Properties predicted by machine learning for real and hypothetical materials

[ML-DFT-r2SCAN] SrCuAl (P4/nmm): electronic DOS at the Fermi energy = 0.621 per eV per atom
[ML-r²SCAN+rVV10] W (110)/monoclinic tungsten trioxide-type WO3 (−101) (remark: this method failed a lab check): interfacial work of adhesion (bounded above by 2γ of the metal) = 1.50 J/m2
[ML-DFT-r2SCAN] V2PtCoB3(130) slab (#63): average surface stress (f_xx + f_yy)/2 (positive in tension) = 3.80 N/m
[ML-DFT-r2SCAN] Ba3Ni2Pt9 (Immm): dielectric loss factor ε″ at 633 nm wavelength = 21.1
[ML-r²SCAN+rVV10] KBiS2 (R-3m), at 300 K: heat capacity at constant volume (C_v) = 1.47 MJ/(m³ K)
[ML-DFT-r2SCAN] HfAlInAu (#123): lowest volume plasmon energy E_p = 14.0 eV
[ML-DFT-r2SCAN] La2ZrIr4As3 (#115): imaginary dielectric function ε_2 (interband only) at 2 eV = 15.2
[ML-r²SCAN+rVV10 and r²SCAN] SeCl4 (C2221): maximum d_33 over all directions = 3.3 pC/N
[ML-DFT-r2SCAN] Zn3Cd3TeSeO12 (#63), at 300 K: median phonon lifetime (heat-carrying modes) = 9.3 ps
[ML-r²SCAN+U] In2NaMgF6 (I4/mmm): transverse elastic wave velocity v_t = 2.23 km/s
[ML-DFT-r2SCAN] HfVZn4 (#216): spin-orbit-corrected formation energy per atom = -0.21 eV per atom
[ML-DFT-r2SCAN] Ag2Sb4O7 (#15): average phonon wavenumber = 278 1/cm
[ML-DFT-HSE06] Cs2LiCeGa3Te7 (#23): predicted minimum direct band gap with spin-orbit coupling = 1.67 eV
[ML-r²SCAN shifted to the HSE06 gap] CsCuS2 (#63): predicted absorption onset energy minus bandgap = 0.311 eV
[ML-DFT-r2SCAN] La2Rh3Cu4 (#69): largest principal plasma frequency = 3.39 eV
[ML-DFT-r2SCAN] Sr3Ni3Ge4 (#160): R at λ = 650 nm = 49.3 %
[ML-r²SCANh] Cu2BaSiTeSe3 (#1): predicted smallest direct band-gap energy E_g,dir = 1.95 eV
[ML-DFT-r2SCAN] Fe3Zn4Ga2 (#12): R at λ = 550 nm = 51.2 %
[ML-DFT-r2SCAN] Ca2AsAg3 (#69): R at λ = 550 nm = 49.2 %
[ML-r²SCAN+U+rVV10] diuranium pentoxide (#59): c-axis hole effective mass = 20.5 m_0
[ML-r²SCAN+rVV10] Sn (100)/delafossite-type PdCoO2 (01−11): interfacial distance = 1.78 angstrom
[ML-r²SCAN+U] Ba10Cu3Hg5O18 (#8): largest atomic magnetic moment = 0.59 Bohr magnetons
[ML-DFT-r2SCAN] AuPd2Te2 (#72): vibrational free energy at 1000 K = -535 meV atom⁻¹
[ML-r²SCAN+U] K2Ca4BiO11 (#164): average phonon wavenumber = 300 1/cm